Surrogate-model predictions

At the ML-r2SCAN+rVV10 level, BaNb4O6(100) [P4/mmm] grown on Pt3Si(10-1) [C2/m] shows a work of separation per unit area of 3.13 J/m².
At the ML-r2SCAN+rVV10 level, NbSi2(0001) [P6_222] grown on BaZnF4(010) [Cmc2_1] (remark: this method failed a lab check: work of separation) shows a work of separation per unit area of 0.85 J/m².
According to ML-r2SCAN+rVV10, MgB2(10-10) [P6/mmm] grown on As2SO6(001) [P2_12_12] (remark: this method failed a lab check: work of separation) has a work of separation per unit area of 1.06 J/m².
At the ML-r2SCAN+rVV10 level, NaO(0001) [P-62m] grown on ZnGa2O4(111) [Fd-3m] shows a work of separation per unit area of 2.15 J/m².
At the ML-r2SCAN+rVV10 level, BaNbO3(111) [Pm-3m] grown on PrB6(111) [Pm-3m] shows a work of separation per unit area of 2.81 J/m².
According to ML-r2SCAN+rVV10, Si3Ge(112) [P-4m2] [diamond structure (110)] grown on Ga2AsP(100) [P-4m2] [zincblende (110)] has a work of separation per unit area of 2.59 J/m².
At the ML-r2SCAN+rVV10 level, I41/amd TaBO4(110) on I41/amd NbBO4(110) shows a work of separation per unit area of 1.24 J/m².
At the ML-r2SCAN+rVV10 level, InTe(100) [Fm-3m] grown on LaS(100) [Fm-3m] shows a work of separation per unit area of 1.21 J/m².
At the ML-r2SCAN+rVV10 level, Pm-3m YPd3(110) on P42/mnm MnF2(100) (remark: this method failed a lab check: work of separation) shows a work of separation per unit area of 1.61 J/m².
At the ML-r2SCAN+rVV10 level, Co(0001) [P6_3/mmc] grown on PtSb(10-11) [P6_3/mmc] shows a work of separation per unit area of 2.9 J/m².
According to ML-r2SCAN+rVV10, Re(0001) on baddeleyite-type ZrO2(111) (remark: this method failed a lab check: a work of adhesion's change between two substrates) has an interface separation energy of 1.61 J/m².
At the ML-r2SCAN+rVV10 level, NaLuS2(10-14) [R-3m] grown on GdGaO3(001) [Pnma] shows a work of separation per unit area of 1.09 J/m².